## Tb(OH)$_2$Br [Pnma], for T = 300 K
ML-r2SCAN+rVV10 results
frequency ω at which the normalized cumulative κ$_L$ reaches 90%: 150 cm-1

## Ba6PtTi5O18 [P3m1], at 300 K
ML-r²SCAN results
frequency ω at which the normalized cumulative κ$_L$ reaches 90%: 250 cm-1

## BaHf$_4$(PO$_4$)$_6$ [R-3], for T = 300 K
ML-r²SCAN results
frequency ω at which the normalized cumulative κ$_L$ reaches 90%: 247 cm-1

## CaMn4(AsO4)6 [R-3], at 300 K
ML-r²SCAN results
frequency ω at which the normalized cumulative κ$_L$ reaches 90%: 253 cm-1

## CsSi$_2$(PO$_4$)$_3$ [R-3c], for T = 300 K
ML-r²SCAN results
frequency ω at which the normalized cumulative κ$_L$ reaches 90%: 343 cm-1

## Ca$_3$GaP$_3$ [Cmce], for T = 300 K
ML-r2SCAN+rVV10 results
frequency ω at which the normalized cumulative κ$_L$ reaches 90%: 138 cm-1

## CuMg$_2$F$_8$ [C2/m], for T = 300 K
ML-r²SCAN results
frequency ω at which the normalized cumulative κ$_L$ reaches 90%: 243 cm-1

## Be4As3P3S9N [P-1], at 300 K
ML-r2SCAN+rVV10 results
frequency ω at which the normalized cumulative κ$_L$ reaches 90%: 133 cm-1